Machine-learning estimates, not calculations

Calculations on Ga replacing a B atom next to Ti replacing a B atom in h-BN (space group P63/mmc) with ML-HSE06 (remark: shallow levels aren't counted) yield a 0/-1 thermodynamic level (from VBM) of 4.25 eV.

Calculations on a complex of beryllium in place of one lanthanum atom and zirconium on the lanthanum site in hexagonal La2O3 with ML-predicted HSE06 (remark: shallow levels aren't counted) yield a +2/0 thermodynamic level (from VBM) of 1.03 eV.

Calculations on a N atom at an interstitial site beside Y at a Hf site in monoclinic HfO2 with ML-HSE06 (remark: shallow levels aren't counted) yield an energy of the +3/+2 transition above the valence band top of 0.11 eV.

With ML-estimated HSE06, we obtain for the Mn interstitial adjacent to a single O atom replacing Ge in alpha-Ge (remark: shallow levels aren't counted) a (+1/0) level measured from the valence band maximum of 0.44 eV.

With ML-estimated HSE06, we obtain for the F_i-Ni_i pair in silicon (remark: shallow levels aren't counted) a (+1/-1) level measured from the valence band maximum of 0.73 eV.

Calculations on a complex of substitutional Ga on the Al sublattice and a Fe atom at an interstitial site in θ-Al2O3 with surrogate HSE06 (remark: shallow levels aren't counted) yield a +1/0 level, VBM-referenced of 4.3 eV.

Calculations on a chromium atom at an interstitial site beside a sulfur atom occupying an oxygen site in quartz-type GeO2 with ML-HSE06 (remark: shallow levels aren't counted) yield a +3/+2 level, VBM-referenced of 0.32 eV.

With ML-estimated HSE06, we obtain for Mg occupying one Zn site as a nearest neighbour of S at a site normally held by O in InGaZnO4 (space group P2/m) (an ordered alloy) (remark: shallow levels aren't counted) a transition level above valence band (+4/+2) of 0.57 eV.